Surrogate-model predictions

crystal, space group, case, theory, result
2H-molybdenum(IV) sulfide, "P63/mmc, #194", pair made of an interstitial copper atom and indium substituting for molybdenum, ML-HSE, complex binding energy (positive if bound) for Fermi level in the middle of the gap 0.99 eV
β-gallia, "C2/m, #12", pair made of an interstitial nitrogen atom and sulfur substituting for oxygen, surrogate HSE, complex binding energy (positive if bound) for S_O^•••• + N_i^• ⇌ (S_O-N_i)^••••• -0.09 eV
h-boron nitride, -, pair made of an interstitial fluorine atom and germanium substituting for boron, ML-predicted HSE, complex binding energy (positive if bound) for Ge_B^× + F_i′ ⇌ (Ge_B-F_i)′ 0.85 eV
bixbyite indium sesquioxide, "Ia-3, #206", pair made of interstitial indium and yttrium substituting for indium, surrogate HSE, complex binding energy (positive if bound) for Fermi level at the host's own trapped hole's level 0.53 eV
hafnon (hafnium orthosilicate), -, pair made of copper substituting for silicon and boron substituting for silicon, ML-estimated HSE, complex binding energy (positive if bound) for B_Si′ + Cu_Si^× ⇌ (B_Si-Cu_Si)′ 0.74 eV
wurtzite gallium(III) nitride, -, pair made of zinc substituting for gallium and strontium substituting for gallium, ML-estimated HSE, complex binding energy (positive if bound) for Sr_Ga^• + Zn_Ga^× ⇌ (Sr_Ga-Zn_Ga)^• 0.78 eV
rhombohedral LaAlO3, R-3c, C on Al's site next to interstitial N, ML-predicted HSE, complex binding energy (positive if bound) for C_Al^• + N_i^• ⇌ (C_Al-N_i)^•• 1.56 eV
indium gallium zinc oxide (InGaZnO4), "P2/m, #10", "pair made of an interstitial hydrogen atom and lithium substituting for gallium, ordered arrangement of the alloy atoms", ML-predicted HSE, complex binding energy (positive if bound) for neutral pair from neutral constituents 3.38 eV
cubic gallium(III) antimonide, -, pair made of the antimony vacancy and boron substituting for gallium, ML-estimated HSE, complex binding energy (positive if bound) for B_Ga^× + V_Sb′ ⇌ (B_Ga-V_Sb)′ -0.04 eV
polar orthorhombic hafnium dioxide, "Pca21, #29", pair made of scandium substituting for hafnium and calcium substituting for hafnium, surrogate HSE, complex binding energy (positive if bound) for Ca_Hf′′ + Sc_Hf′ ⇌ (Ca_Hf-Sc_Hf)′′′ -0.28 eV
ZB gallium(III) arsenide, -, pair made of oxygen substituting for arsenic and chlorine substituting for arsenic, ML-predicted HSE, complex binding energy (positive if bound) for Cl_As^•• + O_As′ ⇌ (Cl_As-O_As)^• 1.24 eV
rutile germanium oxide, -, pair made of an interstitial hydrogen atom and tungsten substituting for germanium, estimated HSE, complex binding energy (positive if bound) for Fermi level at the conduction band minimum 0.37 eV